Learned estimates of DFT results for possibly hypothetical materials.

We ran ML-r2SCAN+rVV10 with HSE06 band edges on Sb on Sc's site in SbScS3 in P21/m (remark: further charges may be stable) and found that its (1+/0) defect level above the top of the valence band is 0.1 eV. We ran ML-r²SCAN on the (210) surface plane of Na2Ge2O5 (sodium digermanate) in Ima2, no. 46 and found that its surface formation energy is 1.0 J m-2. We ran ML-r2SCAN+rVV10 on Mg2Cd2HgTe5 in C2/c, no. 15 and found that its effective mass (holes) is 0.8 m₀. We ran ML-r²SCAN on Ni6GaSb in P4/mmm, no. 123 and found that its estimated band gap Eg is 0.0 eV. We ran ML-r²SCAN on IrPd5Zn6 in P4/n and found that its estimated band gap Eg is 0.0 eV. We ran ML-r2SCAN+rVV10 on Sc0.89Nb0.11O1.61 glass (remark: a learned potential made the glass) and found that its mass density (ρ) is 4.0 g/cm³. When SiBi3C4I4O20 in P-1, no. 2 is calculated with ML-r2SCAN+rVV10, the estimated band gap Eg is 0.1 eV. When an In0.8125Al0.1875As0.25P0.75/In0.25Al0.75As0.625P0.375 heterostructure, strained to GaSb (001) is calculated with ML-HSE06 + SOC (remark: this method failed a lab check), the conduction-band offset (In0.25Al0.75As0.625P0.375 minus In0.8125Al0.1875As0.25P0.75) is 0.2 eV. We ran ML-HSE06 + SOC on a Ge/InGaAs (In fraction 0.125) heterostructure, strained to InAs (001) (remark: this method failed a lab check) and found that its valence-band offset (Ge minus In0.125Ga0.875As) is 0.5 eV. When ZnO-TiO2-MgO glass (18 mol% TiO2 and 13 mol% MgO, balance ZnO) is calculated with ML-r2SCAN+rVV10 (remark: a learned potential made the glass), the elastic modulus is 99 GPa. When the cubic Laves phase ZrW2 (110)/rhombohedral GeTe (11-20) contact is calculated with ML-r2SCAN+rVV10 with HSE06 band edges (remark: this method failed a lab check), the ΦBn is 0.5 eV. We ran ML-r²SCAN on Mg7V5O12 in P42/m, no. 84 and found that its effective mass (holes) is 13 m₀. We ran ML-HSE06 on Si0.54Al0.36La0.1OxNy glass (N/(N+O) = 0.37) (remark: a learned potential made the glass) and found that its estimated bandgap with tail states is 4.3 eV. We ran ML-r²SCAN on As42In8Se50 glass (remark: a learned potential made the glass) and found that its εs is 14. When a dilute Sn solute in Mo in Im-3m is calculated with ML-r²SCAN, the dissolution energy from the elemental solute is 0.6 eV. We ran ML-r2SCAN+rVV10 with HSE06 band edges on Fm-3m Pt(111) on Cm AlGa3N4(010) [wurtzite (11-20)] (remark: this method failed a lab check) and found that its ΦBn is 1.8 eV. We ran ML-r²SCAN on Ag3TeSe2 in P21/m and found that its room-temperature resistivity is 102 μΩ·cm. When Zr3Sc5Co10Sn10Au2 in Pm, no. 6 is calculated with ML-r²SCAN, the formation enthalpy is -0.4 eV per atom. We ran ML-r²SCAN on Cd in Cu at 800 K and found that its ΔG_seg at grain boundaries is -0.5 eV. When the N_i defect in BC2N in Pmm2, no. 25 is calculated with ML-r2SCAN with HSE06 band edges (remark: further charges may be stable), the (0/1-) defect level above the top of the valence band is 2.3 eV. We ran ML-r2SCAN+rVV10 with HSE06 band edges on a film of hexagonal WS2 (0001) on cubic Rb3AuO (110) and found that its valence-band offset (WS2 minus Rb3AuO) is -0.7 eV. When the fcc Co (111)/orthorhombic MgSiN2 (010) contact is calculated with ML-r2SCAN+rVV10 with HSE06 band edges (remark: this method failed a lab check), the ΦBn is 2.9 eV. We ran ML-r²SCAN on a stack with a mixed oxide of lead (75%) and cesium (25%) between amorphous SiO2 and amorphous HfO2 (remark: a learned potential made the glass; this method failed a lab check; the HfO2 is largely crystalline) and found that its Vt shift is -1.33 V. When the Sn_Ga defect in V6Cd2Ga2Ni3O20 in P-1, no. 2 (under the most favorable growth conditions for the defect) is calculated with ML-r2SCAN with HSE06 band edges (remark: further charges may be stable), the formation energy ΔEf with the Fermi level at the center of the bandgap is 0.6 eV. We ran ML-r2SCAN+rVV10 on Si as a dilute alloying solute in Bi (bismuth) in R-3m, no. 166 and found that its dissolution energy from the elemental solute is 1.2 eV. We ran ML-r²SCAN on the (201) surface of Hf3TlO6 in Cmm2 and found that its surface formation energy is 0.9 J m-2. We ran ML-r²SCAN on NbCr2 on β-Ga2O3(100) and found that its interface energy E_int is -0.6 J m-2. We ran ML-HSE06 + SOC on a HgMgSe (Hg fraction 0.5)/AlSb heterostructure, strained to GaSb (110) (remark: this method failed a lab check) and found that its valence-band offset (Hg0.5Mg0.5Se minus AlSb) is -1.2 eV. We ran ML-r2SCAN+D3 on Al24As32Ga10S34 glass (remark: a learned potential made the glass) and found that its estimated electronic gap not counting tail states is 2.1 eV. We ran ML-HSE06 on La3YTi4O14 in R-3m, no. 166 and found that its estimated band gap Eg is 4.5 eV. We ran an ML model of the study of a defect (r2SCAN, against HSE06's band edges) on interstitial Li in ZrOS in P213 (remark: further charges may be stable) and found that its formation energy of the defect with the Fermi level at mid-gap, under growth conditions that favour it is 1.0 eV. We ran ML-HSE06 on the (0001) surface plane of NiI2 (nickel iodide) in R-3m, no. 166 (from the bulk band edges) and found that its valence band maximum below the vacuum level is 6.4 eV.